Neural-network predictions for real and hypothetical materials (not first-principles results).

compound & symmetry & system & method & remark & result \\
\hline
ZrSnO$_{4}$ & P2/c, #13 & indium dopant on a tin site, growth conditions giving the lowest defect formation energy & ML-r2SCAN with HSE06 band edges & further charges may be stable & defect formation energy E^f for a mid-gap Fermi level 0.32 eV \\
BaLaNbO5 & Pna21 & (110) surface & ML-r2SCAN & - & surface energy γ 0.84 J/m^2 \\